Output of a DFT surrogate for materials that may not exist (not simulated directly).

At the ML-r2SCAN meta-GGA level, Fe$_2$HfGe$_2$ (space group R3m) shows a 400–700 nm absorption cross section per volume of a sphere in water in the small-particle limit of 13.5 μm²/μm³.
According to ML-r2SCAN meta-GGA, Ga$_2$AgLa (space group Pnma) has a 400–700 nm absorption cross section per volume of a sphere in water in the small-particle limit of 11.5 μm²/μm³.
According to ML-r²SCAN+rVV10, AlBeAg$_2$Te$_4$ (space group I-42m) has a 400–700 nm absorption cross section per volume of a sphere in water in the small-particle limit of 4.06 μm²/μm³.
At the ML-r2SCAN meta-GGA level, TaNb14Ge (space group P4/mmm) shows a 400–700 nm absorption cross section per volume of a sphere in water in the small-particle limit of 13.6 μm²/μm³.
At the ML-r2SCAN meta-GGA level, GaPt$_2$HfLa (space group I-4m2) shows a 400–700 nm absorption cross section per volume of a sphere in water in the small-particle limit of 17.7 μm²/μm³.
At the ML-r2SCAN meta-GGA level, LiMn$_9$Ge$_2$ (space group Amm2) shows a 400–700 nm absorption cross section per volume of a sphere in water in the small-particle limit of 14.3 μm²/μm³.
According to ML-r2SCAN meta-GGA, Ru$_{11}$CuY (space group C2/m) has a 400–700 nm absorption cross section per volume of a sphere in water in the small-particle limit of 7.40 μm²/μm³.
According to ML-r2SCAN meta-GGA, Ta$_6$OAs$_2$ (space group P-31m) has a 400–700 nm absorption cross section per volume of a sphere in water in the small-particle limit of 11.8 μm²/μm³.
At the ML-r2SCAN meta-GGA level, Hg$_2$IrSi$_6$ (space group P-31m) shows a 400–700 nm absorption cross section per volume of a sphere in water in the small-particle limit of 11.3 μm²/μm³.
According to ML-r2SCAN meta-GGA, Sr3Ag4Zn2 (space group C2/m) has a 400–700 nm absorption cross section per volume of a sphere in water in the small-particle limit of 31.6 μm²/μm³.
At the ML-r2SCAN meta-GGA level, In$_3$Y$_2$Ca (space group P4/mmm) shows a 400–700 nm absorption cross section per volume of a sphere in water in the small-particle limit of 15.6 μm²/μm³.
At the ML-r2SCAN meta-GGA level, Rh$_2$Mg$_2$Si$_3$ (space group C2/m) shows a 400–700 nm absorption cross section per volume of a sphere in water in the small-particle limit of 15.8 μm²/μm³.